ML estimates (not first-principles results)

ML-HSE06 + SOC gives Ge/SiGe (46.875% Ge), pseudomorphic on Si0.25Ge0.75(110) (remark: this method failed a lab check) a valence-band edge of Ge above that of Si0.53125Ge0.46875 of 0.45 eV.
ML-r²SCAN gives Y3Sc2Ga4Bi6 (R-3m) (remark: without LO-TO splitting) a highest Γ-point phonon frequency of 210 1/cm.
ML-r²SCAN predicts that the Rb2UTiO6(110) surface (P21/c) has a surface energy γ of 0.56 J/m2.
ML-r2SCAN with HSE06 band edges predicts that Ta3Au in contact with ZnTe(001) (remark: this method failed a lab check) has a φ_Bn of 1.38 eV.
ML-HSE06 predicts that K3TlMg2Si2O8 (P222) has a formation energy from the elements of -2.38 eV per atom.
ML-r2SCAN with HSE06 band edges gives ErSi on BAs(001) (remark: this method failed a lab check; 4f levels left out) a φ_Bn of 1.14 eV.
ML-r²SCAN gives Mn2Co7Al6 (R-3m) a predicted band gap E_g of 0.00 eV.
ML-r²SCAN predicts that the CoWOs2(110) surface (Fm-3m) has a surface energy γ of 3.05 J/m2.
ML-r2SCAN+rVV10 predicts that the HfTiS4 bilayer (remark: this method failed a lab check) has an interfacial work of separation of 0.291 J/m2.
ML-r2SCAN with HSE06 band edges gives the point defect Ge(i) in ordered Ge0.75Si0.25O2 (P3221) (at the chemical potential limit most favorable to the defect) (remark: further charges may be stable) a defect formation energy E^f for a mid-gap Fermi level of 1.92 eV.
ML-r2SCAN+rVV10 with HSE06 band edges gives the point defect N(S) in Sr5S8 (R3) (remark: further charges may be stable) a charge-state transition level (0/-) referenced to the VBM of 1.82 eV.
ML-r²SCAN predicts that PdSn4 in contact with AlSb(001) has an interfacial energy σ of 0.44 J/m2.
ML-r2SCAN+rVV10 with HSE06 band edges gives tetragonal PtS(100) contacted by trigonal SiTe2(10-10) (remark: this method failed a lab check) a φ_Bn of 0.92 eV.
ML-r²SCAN predicts that VGe2 on CdS(0001) has an interfacial energy σ of 0.87 J/m2.
ML-HSE06 with spin-orbit coupling where it matters, averaged at 300 K, over all directions predicts that Cu2CdSnTe3Se (Cm) has a HSE06 mean hole effective mass m_h* of 0.42 mₑ.
ML-r2SCAN+rVV10 gives F-43m InAs(110) on F-43m BN(100) (remark: this method failed a lab check) a separation work of 1.04 J/m2.